Estimates for ideal, clean interfaces

With ML-predicted r2SCAN+rVV10, we obtain for Pm-3m MgPd(110) on Fm-3m NaI(100) (remark: this method failed a lab check: work of separation) a work of separation of 0.47 J/m².
Calculations on the TiSe2(0001) [P-3m1]/SiO2(001) [P4_12_12] interface with ML-predicted r2SCAN+rVV10 (remark: this method failed a lab check: work of separation) yield a work of separation of 0.28 J/m².
Calculations on the Pt3Si(110) [C2/m]/Mo2GaC(0001) [P6_3/mmc] interface with ML-predicted r2SCAN+rVV10 yield a work of separation of 4.9 J/m².
Calculations on Zr(0001) on GeO2(110) (rutile structure) with ML-predicted r2SCAN+rVV10 (remark: this method failed a lab check: a work of adhesion's change between two substrates) yield a work of separation of 3.15 J/m².
With ML-predicted r2SCAN+rVV10, we obtain for Pm-3n V3Sn(100) on P2/c ScTaO4(110) (remark: this method failed a lab check: work of separation) a work of separation of 1.91 J/m².
Calculations on F-43m BP(111)A on R-3m B6As(0001) with ML-predicted r2SCAN+rVV10 yield a work of separation of 4.15 J/m².
Calculations on the TiSi2(111) [Fddd]/PtSb(10-10) [P6_3/mmc] interface with ML-predicted r2SCAN+rVV10 yield a work of separation of 1.84 J/m².
With ML-predicted r2SCAN+rVV10, we obtain for the BaTiF6(01-12) [R-3m]/HfZrO4(001) [P2_1] [ferroelectric hafnia (100)] interface a work of separation of 1.16 J/m².
Calculations on the W(100) [Pm-3n]/Ca2Ta2O7(100) [Fd-3m] interface with ML-predicted r2SCAN+rVV10 (remark: this method failed a lab check: work of separation) yield a work of separation of 2.3 J/m².
Calculations on P-3m1 SrMg2Sb2(10-11) on P42/mnm ZnF2(101) with ML-predicted r2SCAN+rVV10 yield a work of separation of 0.94 J/m².
With ML-predicted r2SCAN+rVV10, we obtain for the Co2B(101) [I4/mcm]/AuI(001) [P4_2/ncm] interface (remark: this method failed a lab check: work of separation) a work of separation of 0.75 J/m².
Calculations on the Nb3B2(100) [P4/mbm]/C(111) [Fd-3m] interface with ML-predicted r2SCAN+rVV10 (remark: this method failed a lab check: work of separation) yield a work of separation of 5.21 J/m².
With ML-predicted r2SCAN+rVV10, we obtain for the Na2S(111) [Fm-3m]/LaBr3(10-10) [P6_3/m] interface a work of separation of 0.31 J/m².
With ML-predicted r2SCAN+rVV10, we obtain for the CuAu(001) [P4/mmm]/Sn(100) [I4_1/amd] interface a work of separation of 2.38 J/m².
Calculations on La(111) on CaWO4(001) (scheelite structure) with ML-predicted r2SCAN+rVV10 (remark: this method failed a lab check: a work of adhesion's change between two substrates) yield a work of separation of 1.16 J/m².
Calculations on the NbIr(110) [P4/mmm]/Hf5Si3(0001) [P6_3/mcm] interface with ML-predicted r2SCAN+rVV10 yield a work of separation of 4.54 J/m².
Calculations on the Fe3Al(100) [Fm-3m]/Fe2B(101) [I4/mcm] interface with ML-predicted r2SCAN+rVV10 yield a work of separation of 4.65 J/m².
Calculations on the BaMg2Sb2(0001) [P-3m1]/AlGaAs2(100) [P-4m2] [zincblende (110)] interface with ML-predicted r2SCAN+rVV10 yield a work of separation of 0.85 J/m².
With ML-predicted r2SCAN+rVV10, we obtain for R-3c Ti2O3(0001) on Fm-3m Xe(110) (remark: this method failed a lab check: work of separation) a work of separation of 0.15 J/m².
Calculations on the YSi2(103) [I4_1/amd]/FeAl3Si2(100) [Pbcn] interface with ML-predicted r2SCAN+rVV10 yield a work of separation of 1.73 J/m².
With ML-predicted r2SCAN+rVV10, we obtain for the Bi4Se3(0001) [R-3m]/ZrGe(010) [Pnma] interface a work of separation of 1.36 J/m².
With ML-predicted r2SCAN+rVV10, we obtain for the CoGe(001) [C2/m]/MnIr(110) [P4/mmm] interface a work of separation of 4.27 J/m².
Calculations on Im-3m K(111) on P-3m1 La2O3(0001) with ML-predicted r2SCAN+rVV10 (remark: this method failed a lab check: work of separation) yield a work of separation of 0.33 J/m².
Calculations on the YB2(10-11) [P6/mmm]/Ga2O3(01-12) [R-3c] interface with ML-predicted r2SCAN+rVV10 (remark: this method failed a lab check: work of separation) yield a work of separation of 2.17 J/m².
With ML-predicted r2SCAN+rVV10, we obtain for Pm-3n V3Sb(100) on Pm-3n W(100) a work of separation of 5.83 J/m².
Calculations on the YCuO2(11-20) [P6_3/mmc]/Ge(110) [Fd-3m] interface with ML-predicted r2SCAN+rVV10 yield a work of separation of 1.04 J/m².
With ML-predicted r2SCAN+rVV10, we obtain for the YCo5(10-10) [P6/mmm]/Mo2C(010) [Pbcn] interface a work of separation of 4.53 J/m².
Calculations on Cmcm NiB(010) on Pm-3n Nb3Ge(110) with ML-predicted r2SCAN+rVV10 yield a work of separation of 3.71 J/m².
With ML-predicted r2SCAN+rVV10, we obtain for Pnma SrRuO3(100) on Fm-3m CoSi2(110) a work of separation of 3.04 J/m².
Calculations on Ru(0001) on Al-terminated V2AlC(0001) with ML-predicted r2SCAN+rVV10 (remark: this method has passed no lab check, and failed one on pairs that react) yield a work of separation of 4.79 J/m².
Calculations on R-3m RbLuSe2(10-11) on R-3m RbDyS2(10-11) with ML-predicted r2SCAN+rVV10 yield a work of separation of 0.65 J/m².
With ML-predicted r2SCAN+rVV10, we obtain for the TiRe(110) [Pm-3m]/K3Sb(10-10) [P6_3/mmc] interface (remark: this method failed a lab check: work of separation) a work of separation of 1.07 J/m².